Formula	Space group	Functional	Remark	Result
hexagonal Sr(0001)/cubic Li₃Sb(100), coincidence cell 2	-	ML-r2SCAN+rVV10 with HSE06 band edges	this method failed a lab check	n-SBH 0.32 eV
cubic Ag₃In (110)	Fm3̄m, #225	ML-DFT-r2SCAN	-	workfunction 4.47 eV
orthorhombic Hf₂ZrGe₃ (103)	Cmcm, #63	ML-DFT-r2SCAN	-	workfunction 4.19 eV
Ga₁₄Te₈₆ glass	-	ML-DFT-HSE06	a learned potential made the glass	estimated band gap E_g excluding band-tail states 1.18 eV
cubic Mn₅Si₃ (310)	P4̄3m, #215	ML-DFT-r2SCAN	-	E_surf 1.71 J/m2
tetragonal Mg₇CdW₈S₄O₂₈	I4₁/amd, #141	ML-DFT-HSE06	-	electronic contribution to the dielectric constant 3.77
orthorhombic GdScFe₂O₆ (011)	Pmc2₁, #26	ML-DFT-r2SCAN	-	E_surf 1.31 J/m2
tetragonal KBaScSO₆ (112)	P4₂/mmc, #131	ML-DFT-r2SCAN	-	VBM depth below vacuum 5.38 eV
C₁₁Co₁₈Fe₃₆Nb₃₅ glass	-	ML-DFT-r2SCAN	a learned potential made the glass	formation energy per atom (E_form) 0.08 eV per atom
orthorhombic BaMgDy₄O₈	Pmc2₁, #26	ML-PBE0	-	ε(0) 20.0
cubic ScSe(100) on top of monoclinic CuNbO₃(110)	-	ML-r2SCAN+rVV10	this method failed a lab check	ideal work of separation (W_sep) 1.56 J/m2
monoclinic Ba₆Nb₄Zn₁₂Ga₃Au₁₁	P2₁/c, #14	ML-DFT-r2SCAN	-	free-carrier plasma frequency 2.17 eV